Machine-learning estimates, not calculations

| compound | functional | remark | work of separation [J/m²] |
|---|---|---|---|
| α-Ga (100)/rhombohedral InF3 (0001) stack | estimated r2SCAN+rVV10 | this method failed a lab check: work of separation | 0.64 |
| tetragonal Ta4N5 (100)/hexagonal BeO (11-20) stack | estimated r2SCAN+rVV10 | this method failed a lab check: work of separation | 1.33 |
| cubic TbHg (111)/rhombohedral As (0001) stack | estimated r2SCAN+rVV10 | - | 1.99 |
| C49 ZrSi2 (001)/orthorhombic Al4CO4 (010) stack | estimated r2SCAN+rVV10 | this method failed a lab check: work of separation | 0.97 |
| orthorhombic ScSi (010)/orthorhombic MoO3 (100) stack | estimated r2SCAN+rVV10 | this method failed a lab check: work of separation | 2.58 |
| cubic ScPt3 (111)/tetragonal Sr2Nb5O9 (001) stack | estimated r2SCAN+rVV10 | - | 1.86 |
| fcc Rh (111)/orthorhombic InS (010) stack | estimated r2SCAN+rVV10 | this method failed a lab check: work of separation | 2.56 |
| tetragonal W5Si3 (110)/monoclinic ZnWO4 (010) stack | estimated r2SCAN+rVV10 | this method failed a lab check: work of separation | 1.47 |
| orthorhombic AuSn4 (110)/cubic LaPt2 (111) stack | estimated r2SCAN+rVV10 | - | 2.39 |
| Ibam V6Si5(010) on P63/mmc AgCoO2(0001) | estimated r2SCAN+rVV10 | this method failed a lab check: work of separation | 2.52 |
| rhombohedral Ba2NF (10-14)/PbFCl-type LaSF (001) stack | estimated r2SCAN+rVV10 | - | 0.73 |
| tetragonal Ta2Si (101)/rhombohedral CsICl2 (01-12) stack | estimated r2SCAN+rVV10 | this method failed a lab check: work of separation | 2.12 |